Machine-learned estimates follow: all values approximate what the named method would give, and none is a calculation or measurement. Some random noise has been added.

Going by ML-r²SCAN+rVV10, the relaxed interfacial work of separation for an interface holding oxygen at an areal density of 12.3 nm^-2 between Ni(001) and PtCoO2(01-12) (remark: this method has passed no lab check, and failed one on pairs that react) should be about 1.64 J/m^2.
When the P2Zn2V cluster in Si-I is treated with ML-HSE06 hybrid DFT, the total complex binding energy (summed formation energies of the neutral constituents minus that of the neutral cluster) is 7.26 eV.
Going by ML-HSE06 hybrid DFT, the incremental interstitial binding energy for interstitial chromium bound to the dopant-decorated vacancy Sn2V in diamond cubic Si (Fd-3m) (remark: all defects neutral) should be 2.3 eV.
For reference, the ML-r²SCAN+rVV10 relaxed adhesion energy (work per area to split the interface, minimized over which surface keeps the impurity) for the Ni(001)/O-terminated PtCoO2(0001) interface after the addition of 6.3 hydrogen atoms per square nanometre (remark: this method has passed no lab check, and failed one on pairs that react) is about 3.00 J/m^2.
For W(110) on Hf-terminated SrHfO3(101) with phosphorus at 0.11 monolayer coverage where the two meet (remark: not checked against measurements), ML-r2SCAN meta-GGA gives the relaxed separation work as about 0.93 J/m^2.
For a defect pair of a substitutional Sc atom and F in an interstitial position (Sc_Si–F_i) in Si-I, the binding energy Eb (neutral pair from neutral constituents, positive means attraction) expected from ML-HSE06 hybrid DFT is 2.1 eV.
Method: ML-r2SCAN meta-GGA; property: bulk-to-interface segregation energy; structure: the Cu/Si(100) heterointerface hosting the boron interstitial (remark: an idealized interface); value: -2.7 eV.
The interstitial-to-cluster binding energy obtained with ML-HSE06 hybrid DFT for the complex formed when cobalt at an interstitial site joins a monovacancy with one N substituted in its first shell in Ge (remark: all defects neutral) is about 3.59 eV.
This section concerns W at an interstitial site next to Li at a substitutional site in silicon, whose E_bind (> 0 is attractive) for neutral defects in ML-HSE06 hybrid DFT is about 2.7 eV.
This section concerns a single cobalt interstitial at the Si(100) face beneath a layer of a-Al2O3 (remark: an idealized interface; a learned potential made the glass), whose best-site segregation energy in ML-r2SCAN meta-GGA is -0.1 eV.
ML-HSE06 hybrid DFT | the carbon-vacancy pair (C<sub>O</sub>–V<sub>O</sub>) in zircon-type HfSiO<sub>4</sub> | association energy (neutral pair from neutral constituents, positive = bound) | 2.06 eV
ML-r2SCAN meta-GGA | the Cr_i defect at the Si(100) face beneath a layer of TiIr3 (relaxed from COD 1523588) (remark: an idealized interface) | segregation energy (energy change on moving the dopant from inside the semiconductor to its most stable interface site) | about -1.3 eV
According to ML-r²SCAN+rVV10, the film-substrate work of separation (including relaxation, with the impurity remaining on the surface where it is more stable) for Pt(111) on SrMoO4(001) with silicon at 3.4 atoms per nm² where the two meet (remark: this method failed a lab check: a work of adhesion's change between two substrates) equals 0.93 J/m^2.
